At the ML-r2SCAN with HSE06 band edges level, a La atom occupying a Ba lattice site in BaZn₂O₃ (No. 71) (in the growth that favours it most) (remark: further charges may be stable) shows a formation energy with Fermi level in mid gap of -0.02 eV.

At the ML-r2SCAN+rVV10 level, the (150) surface plane of Mg₂Au₃ (No. 65) shows a work function of 4.24 eV.

According to ML-r2SCAN+rVV10, Hf₄CN (No. 65) has a plasma frequency of 3.94 eV.

At the ML-r2SCAN level, zirconium monosilicide on SiGe(100) shows an interface energy of 1.44 J/m².

At the ML-r2SCAN+rVV10 level, Hf15Ag2Hg2Sb (R-3c) shows an estimated band gap of 0.00 eV.

At the ML-r2SCAN level, LiHoCdP₂ (No. 10) shows a bulk modulus of 71 GPa.

At the ML model of the study of adsorption in HSE06+D4 (starting from r2SCAN+rVV10's structures) level, the (102) surface plane of ZrTiIr (No. 129) shows an adsorption energy of CO by HSE06+D4 of -3.38 eV.

At the ML-r2SCAN+rVV10 level, the antimony(01-12)–monolayer zirconium disulfide interface shows a unrelaxed work of separation of 0.37 J/m².

According to an ML model of a dielectric-dependent hybrid + spin-orbit coupling, the β-Al₁.₂₅Ga₀.₇₅O₃/β-Al₁.₅Ga₀.₅O₃ interface on β-Al₀.₅Ga₁.₅O₃(010) (remark: this method failed a lab check) has a hole barrier from the first layer into the second of 0.07 eV.

According to ML-r2SCAN, the (001) surface plane of LiZn₂AlS₄ (No. 38) has a surface energy of 0.50 J/m2.

According to ML-r2SCAN+rVV10 with HSE06 band edges, Fd-3m germanium(100) deposited on P-3m1 BaMg₂Sb₂(0001) has a valence offset (film less substrate) of 0.65 eV.

At the ML-r2SCAN with HSE06 band edges level, Ni2In3 on GaAs(110) (remark: this method failed a lab check) shows an electron barrier of 0.72 eV.